Estimated by a model fitted to DFT

| Formula | Space group | System | Functional | Remark | Result |
|---|---|---|---|---|---|
| 4H-SiC | P63mc | F_C-Ni_i complex | surrogate HSE06 | - | binding energy (positive if they attract) (between neutral defects) 1.81 eV |
| bulk 2H-MoS2 | - | Ge in place of one Mo atom paired with the Mo vacancy | estimated HSE06 | shallow levels aren't counted | location of ε(-2/-3) above the valence band edge 1.23 eV |
| A-type La2O3 | - | Sr_La-Zn_La pair | estimated HSE06 | shallow levels aren't counted | (+1/0) level measured from the valence band maximum 0.69 eV |
| bulk 2H-WSe2 | - | Nb on W's site next to interstitial F | ML-estimated HSE06 | - | binding energy (positive if they attract) (Nb_W(-1) + F_i(-1) → Nb_W–F_i(-2)) -0.34 eV |
| sinoite (Si2N2O) | - | complex of C substituting for N and Mn replacing a Si atom | ML-predicted HSE06 | shallow levels aren't counted | ε(-2/-3) referenced to the valence band edge 4.98 eV |
| monoclinic ZrO2 | - | indium substituting for zirconium beside a fluorine atom occupying an oxygen site | ML-predicted HSE06 | shallow levels aren't counted | transition level above valence band (+1/0) 0.34 eV |
| zinc-blende SiGe | F-43m | S_Ge-Li_i pair, an ordered alloy | ML-HSE06 | shallow levels aren't counted | location of ε(+2/+1) above the valence band edge 0.08 eV |
| CaF2 | - | As substituting F and migrating via a F vacancy in the +1 charge state, fluorite-type | ML-predicted HSE06 | - | energy barrier for diffusion (excluding formation) 1.88 eV |
| AlAs | F-43m | vacancy-mediated C diffusion, zinc-blende, on As's site, paired with a vacancy of As, charge 0 | ML-estimated HSE06 | - | migration barrier 2.64 eV |
| TiSi2 | - | K substituting Si and migrating via a Si vacancy, C54 | surrogate r2SCAN | - | rate-limiting migration barrier 1.81 eV |
| HfZrO4 | Pc | Fe_Zr-Sc_Hf complex, an ordered alloy | ML-estimated HSE06 | - | binding energy (positive if they attract) (Fe_Zr(0) + Sc_Hf(-1) → Fe_Zr–Sc_Hf(-1)) 0.14 eV |
| zinc-blende GaSb | - | O on the Sb sublattice immediately neighbouring one Ta atom in place of a host Ga atom | estimated HSE06 | - | equilibrium binding energy at mid-gap 0.54 eV |
| rock-salt MgO | - | complex of P substituting for Mg and an extra, interstitial H atom | estimated HSE06 | shallow levels aren't counted | location of ε(+2/0) above the valence band edge 3.86 eV |
| Cu2O | Pn-3m | magnesium replacing a copper atom next to a Ni_i interstitial | ML-predicted HSE06 | - | binding energy with the Fermi level at the valence band's top -0.72 eV |
| ZnO | - | N atom at an interstitial site carrying total charge -1, wurtzite | ML-HSE06 | - | diffusion barrier 1.87 eV |
| cubic BN | - | nearest-neighbour pair of Li occupying one B site and Cu at a site normally held by B | surrogate HSE06 | - | binding energy (positive if they attract) (Cu_B(+1) + Li_B(0) → Cu_B–Li_B(+1)) 1.43 eV |
| alpha-Al2O3 | R-3c | strontium substituting for aluminum paired with an extra, interstitial lithium atom | ML-estimated HSE06 | - | charge-conserving binding energy for Sr_Al(0) + Li_i(+1) → Sr_Al–Li_i(+1) 0.4 eV |
| zinc-blende GaP | - | interstitial Zr in charge state +2 | ML-predicted r2SCAN | - | migration enthalpy 1.73 eV |
| wurtzite GaN | - | Ca_Ga-Cu_i complex | estimated HSE06 | shallow levels aren't counted | thermodynamic charge transition level (+1/0) from the valence band 1.18 eV |
| α-SnO | P4/nmm | lutetium on the tin site paired with tantalum substituting for tin | ML-predicted HSE06 | - | binding energy in the neutral charge state 0.92 eV |
| α-quartz SiO2 | - | Si at an O site paired with a Zr atom occupying a Si site | surrogate HSE06 | - | binding energy for all-neutral constituents 0.41 eV |
| ZnS | F-43m | La migration by the interstitial mechanism, zinc-blende, charge +3 | ML-estimated r2SCAN | - | activation energy for migration 1.24 eV |
| tetragonal germanium dioxide | - | vanadium interstitial defect complexed with a H interstitial defect | estimated DFT-HSE06 | shallow levels aren't counted | ε(0/+) − E_v 3.46 eV |
| zircon, ZrSiO4 | - | Br_O-V_O pair carrying total charge +3 | ML-predicted HSE06 | - | rate-limiting migration barrier 2.46 eV |
| diamond cubic Si | Fd-3m | interstitial Cl as a nearest neighbour of an interstitial Na atom | ML-predicted HSE06 | - | complex binding energy, Cl_i(0) + Na_i(+1) → Cl_i–Na_i(+1) 0.31 eV |
| Pt | Fm-3m | fluorine migration by the interstitial mechanism, fcc | ML-r2SCAN | - | migration barrier 1.07 eV |
| Ge | Fd-3m | -1 state of Br on interstitial sites, diamond-cubic | ML-estimated HSE06 | - | migration barrier 1.24 eV |
| zinc-blende GaAs | F-43m | nearest-neighbor pair of a Cu_i interstitial and substitutional Re on the Ga sublattice | ML-estimated HSE06 | - | binding energy for E_F pinned at the valence band's top -0.26 eV |
| bixbyite Y2O3 | - | Zn at a site normally held by Y next to one H atom in an interstitial position | ML-predicted HSE06 | - | energy gain upon Zn_Y(+1) + H_i(+1) → Zn_Y–H_i(+2) 0.38 eV |
| diamond | - | Hf on C's site next to Mg on C's site | surrogate HSE06 | - | reaction energy gain for Hf_C(0) + Mg_C(+1) → Hf_C–Mg_C(+1) 4.72 eV |
| monoclinic HfO2 | P21/c | complex of the K_i defect and the N-on-O substitution at nearest-neighbour separation | ML-predicted HSE06 | - | binding energy of the complex formed via N_O(+1) + K_i(+1) → N_O–K_i(+2) 0.07 eV |
| ceria (CeO2) | - | P on the Ce sublattice as a nearest neighbour of substitutional Y on the Ce site | ML-HSE06 | - | pair binding energy at total charge +1 0.68 eV |